# A fitted model's guesses for known or invented materials

Within ML-r²SCAN+rVV10, potassium chromium sulfide (KCr3S5) (space group C2/m) is found to have a shear modulus of 40.9 GPa.

sodium scandium sulfide (Na3Sc5S4) (space group R-3m) was studied in ML-r²SCAN, where its shear modulus equals 16.9 GPa.

the Ti-Re-Zn compound Ti9Re7Zn2 (space group Cmmm) was studied in ML-r²SCAN, where its shear modulus equals 79 GPa.

the Y-Al-Rh compound YAl3Rh4 (space group R-3m) was studied in ML-r²SCAN, where its shear modulus equals 76 GPa.

Within ML-r²SCAN+rVV10, CdSn2Sb3 (space group R3m) is found to have a shear modulus of 14.6 GPa.

Within ML-r²SCAN+U, strontium vanadium oxide (SrV6O11) (space group Cc) is found to have a shear modulus of 87 GPa.

Within ML-r²SCAN, AuFe2 (space group Cmme) is found to have a shear modulus of 40.8 GPa.

chromium titanium vanadium oxide (CrTi2V2O8) (space group P1) was studied in ML-r²SCAN+U+rVV10, where its shear modulus equals 84 GPa.

the Hf-V-Zn-Mo compound Hf7V4Zn5Mo (space group Fmm2) was studied in ML-r²SCAN, where its shear modulus equals 58 GPa.

Within ML-r²SCAN, ordered YPt2Ge1.5Si0.5 (space group P-4m2) is found to have a shear modulus of 32.0 GPa.

Within ML-r²SCAN, ordered HfTiAl0.5Ga0.5C2 (space group P4/nmm) is found to have a shear modulus of 135 GPa.

Ba4SrNpZnN6 (space group Pbcm) was studied in ML-r²SCAN, where its shear modulus equals 34.5 GPa.

the Ca-Cu-In compound Ca4CuIn3 (space group P4/mmm) was studied in ML-r²SCAN, where its shear modulus equals 22.0 GPa.

Y6CoSi6Ni2Ge3Pd6 (space group P-4m2) was studied in ML-r²SCAN, where its shear modulus equals 53 GPa.

Within ML-r²SCAN, Mn3Ni2Te12Ir3Pd (space group P3m1) is found to have a shear modulus of 26.2 GPa.

Hf3Al4In6Ga2Ag5Pt10 (space group C2/m) was studied in ML-r²SCAN, where its shear modulus equals 44.1 GPa.